Crystal & Functional & Remark & Valence band step from LaAlO3 to NaNbO3 [eV] \\
\hline
NaNbO3/LaAlO3 heterojunction, strained to PbSnO3 (001) & an ML model of a dielectric-dependent hybrid + spin-orbit coupling & this method failed a lab check & 0.2 \\